Predictions of a model fitted to DFT for possibly hypothetical materials (not simulated directly).

According to ML-r²SCAN, LaU₂PtPb₂ (No. 63) has a room-temperature resistivity of 143 μΩ·cm.

According to ML-r²SCAN+rVV10 with HSE06 band edges, the Bi₂Te₂Se(0001)/La₂Zr₂O₇(110) heterojunction has a VBO (Bi₂Te₂Se relative to La₂Zr₂O₇) of 1.28 eV.

According to ML-HSE06 on a learned potential's paths, V_O migration in CeHf₃O₈ (No. 2) (ion charge: 2, path: the easiest) has a migration barrier E_m of 0.63 eV.

According to ML-HSE06 + SOC, the interface of InAsP (81.25% P) with In₀.₁₂₅Ga₀.₈₇₅As₀.₆₂₅Sb₀.₃₇₅ grown on InP(001) (remark: this method failed a lab check) has a VBO (InAs₀.₁₈₇₅P₀.₈₁₂₅ relative to In₀.₁₂₅Ga₀.₈₇₅As₀.₆₂₅Sb₀.₃₇₅) of -0.66 eV.

At the ML model of a dielectric-dependent hybrid + SOC level, the interface of β-(Sc₀.₂₅Ga₀.₇₅)₂O₃ with β-(Al₀.₁₂₅Ga₀.₈₇₅)₂O₃ grown on β-Al₁.₅Ga₀.₅O₃(010) (remark: this method failed a lab check) shows a VBO (β-Sc₀.₅Ga₁.₅O₃ relative to β-Al₀.₂₅Ga₁.₇₅O₃) of 0.04 eV.

According to ML-r²SCAN+rVV10 with HSE06 band edges, HfS₂ monolayer on an Ag(110) electrode (remark: this method failed a lab check) has an n-type Schottky barrier height of 0.23 eV.

At the ML-r²SCAN+rVV10 level, amorphous Ge36As28Se36 (remark: a learned potential made the glass) shows a density of 4.74 g cm⁻³.

At the ML model of a dielectric-dependent hybrid + SOC level, the interface of β-AlIn₀.₂₅Ga₀.₇₅O₃ with β-Al₀.₇₅In₀.₅Ga₀.₇₅O₃ grown on β-Al₀.₂₅Ga₁.₇₅O₃(2̄01) (remark: this method failed a lab check) shows a CBO (β-Al₀.₇₅In₀.₅Ga₀.₇₅O₃ relative to β-AlIn₀.₂₅Ga₀.₇₅O₃) of -0.45 eV.

At the ML-r²SCAN level, the (101) surface of RhNi4 (I4/m) shows an E_vac − E_F of 4.48 eV.

At the ML model of a dielectric-dependent hybrid + SOC level, the interface of Ba₀.₅Pb₀.₅TiO₃ with SrZr₀.₅Ti₀.₅O₃ grown on PbSnO₃(001) (remark: this method failed a lab check) shows a VBO (Ba₀.₅Pb₀.₅TiO₃ relative to SrZr₀.₅Ti₀.₅O₃) of 0.96 eV.

At the ML-r²SCAN level, Ni₃Pt on an a-HfO₂ substrate (remark: a learned potential made the glass) shows an unrelaxed W_sep of 1.96 J/m².

According to ML-r²SCAN, non-crystalline Zr/Al/Mg-doped SiO₂ (10 cation % Zr, 9 cation % Al and 5 cation % Mg) (remark: a learned potential made the glass) has a DC dielectric constant of 5.12.

According to ML-r²SCAN+rVV10 with HSE06 band edges, ScS(100) on HfGeO₄(112) (remark: this method failed a lab check) has an n-type Schottky barrier height of 1.84 eV.

According to ML-r²SCAN, Ba₅Pd₆PtAu₂ (No. 2) has a predicted energy gap of 0.00 eV.

According to ML-r²SCAN+rVV10, Mg₇TeBr₁₂ (No. 148) has a hole effective mass m_p* of 2.41 m0.

According to ML-r²SCAN+rVV10 with HSE06 band edges, Sn(100) on KCl(110) (rock salt structure) has an n-type Schottky barrier height of 2.94 eV.

According to ML-r²SCAN, zinc dissolved at low concentration in Cu (copper) has a dissolution energy from the elemental solute of -0.26 eV.

At the ML-r²SCAN level, the (11-20) surface of Pd8Sb (R-3) shows a surface energy of 1.51 J/m².

At the ML-RPBE level, CsPtAg(1 1 1) (No. 131) shows an energy of hydrogen adsorption with the revised Perdew–Burke–Ernzerhof (RPBE) functional of -0.49 eV.

According to ML-r²SCAN with HSE06's shift, amorphous Ta48Hf37N15 oxide (remark: a learned potential made the glass; this method failed a lab check) has a predicted optical band gap (Tauc) of 4.45 eV.

According to ML-r²SCAN, Zr31TaP32 (Pm-3m) has a shear modulus of elasticity of 82 GPa.

At the ML-r²SCAN level, a neutral La vacancy (VLa) in La₂Zn₇Ga (No. 115) (lanthanum-rich environment) shows a ΔE_f of 4.11 eV.

At the ML-GGA-PBEsol level, W₂Mo₅Tc₄RuIn₂ (No. 123) shows a bulk modulus B_0 of 251 GPa.

According to ML-r²SCAN, Cs₂RbIrO₆ (No. 225) has a hole effective mass m_p* of 8.6 m0.